Machine-learning estimates, not calculations

| formula | method | remark | interfacial work of separation [J m⁻²] |
|---|---|---|---|
| hexagonal C (0001)/tetragonal K2PtCl4 (111) | ML-estimated r2SCAN+rVV10 | this method failed a lab check: work of separation | 0.2 |
| cubic BaNbO3 (111)/orthorhombic LaInO3 (110) | ML-estimated r2SCAN+rVV10 | this method failed a lab check: work of separation | 3.1 |
| α-Pt2Si (100)/triclinic Nb2Se9 (001) | ML-estimated r2SCAN+rVV10 | this method failed a lab check: work of separation | 1 |
| Fm-3m Al(111) on Fd-3m LuRh2(111) | ML-estimated r2SCAN+rVV10 | - | 4.3 |
| P63/mmc Ti(0001) on Pm-3n W(100) | ML-estimated r2SCAN+rVV10 | - | 5.5 |
| Im-3m Mo(110) on Pnnm FeAs2(010) | ML-estimated r2SCAN+rVV10 | this method failed a lab check: work of separation | 3.4 |
| cubic ScAl3 (100)/hexagonal NdGa2 (10-12) | ML-estimated r2SCAN+rVV10 | - | 2.4 |
| trigonal CaMg2Bi2 (0001)/rhombohedral UO2F2 (0001) | ML-estimated r2SCAN+rVV10 | - | 0.8 |
| Zn (0001) bonded to CaMoO4 (112) | ML-estimated r2SCAN+rVV10 | this method failed a lab check: a work of adhesion's change between two substrates | 0.4 |
| TaN (10-10) (P-62m)/rocksaline MgMoN2 (0001) | ML-estimated r2SCAN+rVV10 | this method failed a lab check: work of separation | 4 |
| Pnma SrY2O4(001) on P-6m2 InSe(0001) | ML-estimated r2SCAN+rVV10 | - | 0.4 |
| I-42d ZnSiAs2(110) on F-43m ScAuSn(110) | ML-estimated r2SCAN+rVV10 | - | 1.5 |